Values estimated by a neural network (not calculations):

[ML-HSE06 + SOC] Mg0.3125Zn0.6875O/In0.25Al0.75N on AlN(0001) (remark: this method failed a lab check): ΔEc (In₀.₂₅Al₀.₇₅N relative to Mg₀.₃₁₂₅Zn₀.₆₈₇₅O) = -0.06 eV
[ML-r2SCAN and r2SCAN+rVV10] orthorhombic potassium dysprosium mercury telluride (KDyHgTe₃) in Cmcm, orthorhombic: ε∞ = 7.40
[ML-r2SCAN meta-GGA] amorphous Co₇₆Cu₁₇B₄Zr₃ (remark: a learned potential made the glass): density (d) = 8.70 g/cm³
[ML-r2SCAN+rVV10 with HSE06 band edges] single-layer PbI₂ contacted by RuO₂ (110) (remark: this method failed a lab check): n-SBH = 1.17 eV
[an ML model of a learned potential] amorphous Ge₃₃Sb₁₁S₄₅Te₁₁: mass per unit volume = 3.94 g/cm³
[ML-r2SCAN+rVV10] Sc3Bi2Te in R-3m: ΔHf = -1.02 eV atom⁻¹
[ML-RPBE] rhombohedral Ca₄Te₃S (011̄8) surface in R3̄m, rhombohedral: H adsorption energy (RPBE) = 1.33 eV
[ML-HSE06 + SOC] interface of GaAs₀.₃₇₅Sb₀.₆₂₅ with In₀.₉₃₇₅Ga₀.₀₆₂₅P grown on InAs(001) (remark: this method failed a lab check): ΔEv (GaAs₀.₃₇₅Sb₀.₆₂₅ relative to In₀.₉₃₇₅Ga₀.₀₆₂₅P) = 0.71 eV
[ML-r2SCAN+rVV10 with HSE06 band edges] Sb (0001)–BaWO₄ (001) (scheelite structure) interface: n-SBH = 2.57 eV
[ML-r2SCAN with HSE06 band edges] Si (111)/Re₂P interface (remark: this method failed a lab check): n-SBH = 0.51 eV
[ML-r2SCAN+rVV10] monolayer SnO on HfTe2: Wad (unrelaxed) = 0.20 J m⁻²
[ML-r2SCAN+U] triclinic SrCdV(PO₄)₂ (010) surface in P1̄, triclinic: specific surface energy = 0.69 J m⁻²
[ML-r2SCAN meta-GGA] CdS (0001̄)/Mo₃Si interface: areal energy density of the interface = 1.08 J m⁻²
[ML-r2SCAN meta-GGA] rhombohedral Ca₂SiO₄ in R3̄, rhombohedral: CBM effective mass = 0.53 m₀
[ML-r2SCAN+U] ZnNi4O8 in R-3m, (10-17) surface: specific surface energy = 1.12 J m⁻²
[ML-DFT-LDA] orthorhombic BaCa₂Be₂ZnSi₃ (001) surface in Cmcm, orthorhombic: electron work function = 1.78 eV
[ML-r2SCAN meta-GGA] triclinic calcium silver zinc fluoride (CaAg₂ZnF₈) in P1̄, triclinic, calculated at 300 K: isotopically pure lattice thermal conductivity = 1.63 W m⁻¹ K⁻¹
[ML-r2SCAN meta-GGA] TiNi9Bi4O21 in Pm-3m: ΔHf = -1.22 eV atom⁻¹
[ML-r2SCAN meta-GGA] amorphous B₀.₈₈Zn₀.₁₂O₀.₃₉₃N₀.₆₉₈ (remark: a learned potential made the glass): static dielectric constant = 6.06
[ML-r2SCAN meta-GGA] orthorhombic Ca₃UTaCd₂P₇ in Pma2, orthorhombic: modulus of elasticity in shear = 29.1 GPa
[ML-r2SCAN meta-GGA] orthorhombic GaSiMo₃Pt₂C₂ in Pmc2₁, orthorhombic: resistivity ρ at 300 K = 59 micro-ohm cm
[ML-HSE06 on a learned potential's paths] LaNdAlGaO6 in Pnma, Ga migration by the interstitial mechanism, charge: 2, path: the easiest: E_mig = 0.54 eV
[ML-r2SCAN with HSE06 band edges] β-Ga₂O₃ (010)/HfB₂ interface (remark: this method failed a lab check): n-SBH = 0.33 eV
[ML-r2SCAN meta-GGA] triclinic barium niobium oxide (Ba₂Nb₂O₇) in P1̄, triclinic: bulk modulus B = 47.4 GPa